Approximate values: calculated results with some random noise added.

At the approximate r²SCAN+rVV10 with HSE06 band edges level, the valence band step from the top layer to the bottom layer for a vertical phosphorene/PbFI heterostructure of monolayers (remark: this method failed a lab check: barrier for holes) is -1.74 eV.
Evaluating the valence band step from the top layer to the bottom layer for BN on WSe2 (remark: this method failed a lab check: barrier for holes) with approximate r²SCAN+rVV10 with HSE06 band edges gives 2.03 eV.
Next is a vertical MoSeS/PtSTe heterostructure of monolayers (remark: this method failed a lab check: barrier for holes), where approximate r²SCAN+rVV10 with HSE06 band edges puts the valence band step from the top layer to the bottom layer at about 1.3 eV.
This section concerns PtSSe on Mo0.75W0.25Te2 (remark: this method failed a lab check: barrier for holes), whose valence band step from the top layer to the bottom layer in approximate r²SCAN+rVV10 with HSE06 band edges is 1.1 eV.
The approximate r²SCAN+rVV10 with HSE06 band edges functional places the valence band step from the top layer to the bottom layer for a vertical SnS2/WSeTe heterostructure of monolayers (remark: unreliable, as it has next to no gap; this method failed a lab check: barrier for holes) at about 2.16 eV.
For the valence band step from the top layer to the bottom layer for a vertical BiOBr/WSi2N4 heterostructure of monolayers (remark: this method failed a lab check: barrier for holes), the approximate r²SCAN+rVV10 with HSE06 band edges value is about 2.10 eV.
We report the approximate r²SCAN+rVV10 with HSE06 band edges valence band step from the top layer to the bottom layer for WTeS on MoS2 (remark: this method failed a lab check: barrier for holes) as about -0.28 eV.
The value we adopt for the approximate r²SCAN+rVV10 with HSE06 band edges valence band step from the top layer to the bottom layer of a vertical MoSeS/SnSe2 heterostructure of monolayers (remark: this method failed a lab check: barrier for holes) is about -0.46 eV.
This section concerns a vertical PtTe2/MoSTe heterostructure of monolayers (remark: this method failed a lab check: barrier for holes), whose valence band step from the top layer to the bottom layer in approximate r²SCAN+rVV10 with HSE06 band edges is -0.15 eV.
Using approximate r²SCAN+rVV10 with HSE06 band edges, we find that the valence band step from the top layer to the bottom layer for a vertical ZrSeS/HfSe2 heterostructure of monolayers (remark: this method failed a lab check: barrier for holes) is 0.0 eV.
The approximate r²SCAN+rVV10 with HSE06 band edges prediction for the valence band step from the top layer to the bottom layer of a vertical PtS2/HfS2 heterostructure of monolayers (remark: this method failed a lab check: barrier for holes) is 0.11 eV.
What does approximate r²SCAN+rVV10 with HSE06 band edges give for the valence band step from the top layer to the bottom layer of a vertical WTeSe/WSe2 heterostructure of monolayers (remark: this method failed a lab check: barrier for holes)? about -0.2 eV.
According to approximate r²SCAN+rVV10 with HSE06 band edges, the valence band step from the top layer to the bottom layer for PtSTe on SnS (remark: this method failed a lab check: barrier for holes) equals about -0.2 eV.
Density functional theory with approximate r²SCAN+rVV10 with HSE06 band edges puts the valence band step from the top layer to the bottom layer for a vertical SnO/BiTeCl heterostructure of monolayers (remark: this method failed a lab check: barrier for holes) at about -0.8 eV.
When a vertical LaOCl/In2Se3-tet heterostructure of monolayers (remark: this method failed a lab check: barrier for holes) is treated with approximate r²SCAN+rVV10 with HSE06 band edges, the valence band step from the top layer to the bottom layer is about 2.76 eV.
Question: For a vertical HfSSe/arsenene heterostructure of monolayers (remark: this method failed a lab check: barrier for holes), what is the valence band step from the top layer to the bottom layer in approximate r²SCAN+rVV10 with HSE06 band edges? Answer: about 0.44 eV.
What does approximate r²SCAN+rVV10 with HSE06 band edges give for the valence band step from the top layer to the bottom layer of a vertical WS2/Sb2Te2Se heterostructure of monolayers (remark: this method failed a lab check: barrier for holes)? about 0.64 eV.
